Approximate values from a learned model for materials that may not exist (not first-principles results)

When a (011)-oriented surface of La3Pt7Sb8 (lanthanum platinum antimonide) (Cmmm, orthorhombic) is calculated with ML-DFT (r2SCAN), the WF is 4.16 eV.
We ran ML-DFT (r2SCAN) on a (100)-oriented surface of ScHf4N5 (scandium hafnium nitride) (I4/m, tetragonal) and found that its WF is 2.30 eV.
We ran ML-DFT (r2SCAN) on a (10-10)-oriented surface of Ca-Al-Sn compound CaAl2Sn2 (P-3m1, trigonal) and found that its WF is 2.99 eV.
When a (10-1)-oriented surface of Th6O5 (thorium oxide) (C2/m, monoclinic) is calculated with ML-DFT (r2SCAN), the WF is 2.59 eV.
We ran ML-DFT (LDA) on a (010)-oriented surface of Zr-In compound ZrIn2 (Cmcm, orthorhombic) and found that its WF is 4.28 eV.
We ran ML-DFT (r2SCAN) on a (101)-oriented surface of ZrGeTc (Pnma, orthorhombic) and found that its WF is 3.73 eV.
We ran ML-DFT (r2SCAN) on the (10-12) surface of Rh3Ni6Sr2H5 (P-3m1) and found that its WF is 3.66 eV.
We ran ML-DFT (r2SCAN) on the (20-21) surface of Al3GaSn2 (P6/mmm) and found that its WF is 4.14 eV.